Surrogate-model predictions

formula; theory; remark; work of separation [J/m²]
C2/c Cu6Sn5(001) on P-6m2 ZrTe(10-10); ML-estimated r2SCAN+rVV10; -; 0.8
cubic Ta3Al2C(110) on cubic ZnAl2S4(110); ML-estimated r2SCAN+rVV10; this method failed a lab check: work of separation; 2.21
WSi2(110)–Sr(001) interface; ML-estimated r2SCAN+rVV10; this method has passed no lab check, and failed one on pairs that react; 1.67
cubic LuIr2(111) on cubic Rh2P(111); ML-estimated r2SCAN+rVV10; -; 3.28
trigonal Ba5Nb4O15(0001) on rhombohedral AlF3(10-14); ML-estimated r2SCAN+rVV10; -; 0.58
orthorhombic Ga(100) on trigonal Li2ZrF6(10-10); ML-estimated r2SCAN+rVV10; this method failed a lab check: work of separation; 0.27
cubic Co2FeAl(100) on cubic ZnTe(110); ML-estimated r2SCAN+rVV10; this method failed a lab check: work of separation; 1.83
orthorhombic PtSi(011) on cubic Fe(100); ML-estimated r2SCAN+rVV10; -; 3.45
hexagonal SrPd5(0001) on hexagonal Sc2O2S(0001); ML-estimated r2SCAN+rVV10; this method failed a lab check: work of separation; 1.06
orthorhombic AlInN2(100) [wurtzite (11-20)] on cubic CsF(110); ML-estimated r2SCAN+rVV10; -; 0.86
hexagonal HfB2(0001) on tetragonal VNi3(112); ML-estimated r2SCAN+rVV10; -; 5.33
cubic Th(100) on cubic TaC(100); ML-estimated r2SCAN+rVV10; -; 2.68
P63/mmc PdTe(10-10) on Pnma ZrPtGe(100); ML-estimated r2SCAN+rVV10; -; 3.01
tetragonal NbRu(110) on cubic NdCd(100); ML-estimated r2SCAN+rVV10; -; 3.26
tetragonal SnO2(100) on TiO2(100) (P4_2/mnm); ML-estimated r2SCAN+rVV10; -; 0.62
cubic ScSe(100) on tetragonal Pt2Si(112); ML-estimated r2SCAN+rVV10; -; 2.22
R32 Ni3Se2(01-12) on Pnnm RuAs2(001); ML-estimated r2SCAN+rVV10; this method failed a lab check: work of separation; 1.24
cubic Ni3Si(111) on tetragonal SeO2(100); ML-estimated r2SCAN+rVV10; this method failed a lab check: work of separation; 0.79
TiSi2(021) (Cmcm) on hexagonal Ti2GaN(0001); ML-estimated r2SCAN+rVV10; -; 4.08
hexagonal NbGe2(10-10) on tetragonal MnF2(100); ML-estimated r2SCAN+rVV10; this method failed a lab check: work of separation; 1.31
hexagonal Ti2AlC(0001) on cubic NdPt2(110); ML-estimated r2SCAN+rVV10; -; 4.12
orthorhombic Ni2Si(100) on cubic BAs(110); ML-estimated r2SCAN+rVV10; this method failed a lab check: work of separation; 2.22
hexagonal MoP(0001) on orthorhombic ZrSi2(010); ML-estimated r2SCAN+rVV10; -; 5.23
Cmcm Fe3Al2Si4(010) on Pnma Sr3SiO(100); ML-estimated r2SCAN+rVV10; this method failed a lab check: work of separation; 1.54
Pm-3m CoGa(110) on Pm-3m CuAu3(111); ML-estimated r2SCAN+rVV10; -; 2.55
orthorhombic Cr3C2(001) on tetragonal AlInP2(001) [zincblende (100)]; ML-estimated r2SCAN+rVV10; this method failed a lab check: work of separation; 2.88
trigonal PdTe2(0001) on hexagonal WC(10-10); ML-estimated r2SCAN+rVV10; -; 1.29
hexagonal WN(0001) on monoclinic InTaO4(110); ML-estimated r2SCAN+rVV10; this method failed a lab check: work of separation; 2.26
Fm-3m GeTe(100) on I4/mcm SrS2(112); ML-estimated r2SCAN+rVV10; -; 0.56
P63/mmc Nb2GaC(0001) on R-3m KNdTe2(0001); ML-estimated r2SCAN+rVV10; this method failed a lab check: work of separation; 0.51
cubic Cu(111) on orthorhombic HfSi2(010); ML-estimated r2SCAN+rVV10; -; 3.19
cubic RuAl(100) on trigonal Ta2C(10-10); ML-estimated r2SCAN+rVV10; -; 7.09